Surrogate-model predictions

We ran ML-estimated r2SCAN+rVV10 on cubic BaS(100) on a hexagonal LiO(0001) substrate and found that its work of separation W_sep is 0.71 J m-2.
We ran ML-estimated r2SCAN+rVV10 on tetragonal YB4(001) on a tetragonal WSi2(001) substrate and found that its work of separation W_sep is 3.27 J m-2.
When monoclinic TaSb2(10-1) on a cubic HoTl(100) substrate is calculated with ML-estimated r2SCAN+rVV10, the work of separation W_sep is 2.43 J m-2.
We ran ML-estimated r2SCAN+rVV10 on La(001) on Al-ended Ti3AlC2(0001) (312 MAX structure) (remark: this method has passed no lab check, and failed one on pairs that react) and found that its work of separation W_sep is 2.22 J m-2.
When orthorhombic ScGe2(010) on a cubic TmAu(110) substrate is calculated with ML-estimated r2SCAN+rVV10, the work of separation W_sep is 2.45 J m-2.
When trigonal TiSe2(0001) on a hexagonal Ti2InN(0001) substrate is calculated with ML-estimated r2SCAN+rVV10, the work of separation W_sep is 2.7 J m-2.
When P63/mcm Sc5Ge3(10-11) on R-3m TlBiTe2(0001) is calculated with ML-estimated r2SCAN+rVV10 (remark: this method failed a lab check: work of separation), the work of separation W_sep is 1.18 J m-2.
We ran ML-estimated r2SCAN+rVV10 on monoclinic Nb6C5(110) on a rhombohedral Y2C(0001) substrate and found that its work of separation W_sep is 2.57 J m-2.
When Be(0001) on ZrO2(001) (tetragonal zirconia structure) is calculated with ML-estimated r2SCAN+rVV10 (remark: this method failed a lab check: a work of adhesion's change between two substrates), the work of separation W_sep is 1.02 J m-2.
We ran ML-estimated r2SCAN+rVV10 on β′-TaRu(101) on a Cu3Au-type PaIr3(111) substrate and found that its work of separation W_sep is 4.67 J m-2.
When Immm CsS(101) on Pbca HfO2(011) is calculated with ML-estimated r2SCAN+rVV10, the work of separation W_sep is 0.74 J m-2.
When the Ce(001)/wurtzite-type BeO(11−20) interface is calculated with ML-estimated r2SCAN+rVV10 (remark: this method failed a lab check: a work of adhesion's change between two substrates), the work of separation W_sep is 1.27 J m-2.
We ran ML-estimated r2SCAN+rVV10 on hexagonal Pt2Si3(10-10) on an orthorhombic CuTe(001) substrate and found that its work of separation W_sep is 0.49 J m-2.
When the Sc(0001)/α-MoB-type MoB(110) interface is calculated with ML-estimated r2SCAN+rVV10 (remark: this method has passed no lab check, and failed one on pairs that react), the work of separation W_sep is 4.04 J m-2.
When Td-TaIrTe4(001) on a tetragonal InGaSb2(100) [zincblende (110)] substrate is calculated with ML-estimated r2SCAN+rVV10 (remark: this method failed a lab check: work of separation), the work of separation W_sep is 0.28 J m-2.
We ran ML-estimated r2SCAN+rVV10 on Cmcm HfSi2(021) on R-3m RbHoS2(10-14) (remark: this method failed a lab check: work of separation) and found that its work of separation W_sep is 0.7 J m-2.